Rough figures, taken from calculations and perturbed at random.

Evaluating the activation energy of diffusion for vacancy-mediated indium diffusion on the silver sublattice in fcc silver with approximate r²SCAN gives about 1.4 eV.
When Cr migration by the vacancy mechanism in Al (Fm-3m, fcc, on Al's site, paired with a vacancy of Al) (remark: The lowest form has the vacancy as far from the guest as the definition allows, so they may repel, and be kept together only by the definition) is treated with approximate r²SCAN, the activation energy of diffusion is about 2.0 eV.
What does approximate r²SCAN give for the activation energy of diffusion of Mg migration by the vacancy mechanism in Co (P63/mmc, hcp, on Co's site, paired with a vacancy of Co)? about 2.06 eV.
In this work, the activation energy of diffusion for vacancy-mediated copper diffusion on the tungsten sublattice in bcc tungsten at the approximate r²SCAN level is 4.98 eV.
Property: activation energy of diffusion; system: vacancy-mediated manganese diffusion on the molybdenum sublattice in bcc molybdenum; approximate r²SCAN value: about 4.5 eV.
The table lists the approximate r²SCAN activation energy of diffusion for vacancy-mediated manganese diffusion on the iridium sublattice in fcc iridium as about 4.18 eV.
For the activation energy of diffusion of vacancy-mediated magnesium diffusion on the tantalum sublattice in bcc tantalum, approximate r²SCAN yields about 3.7 eV.
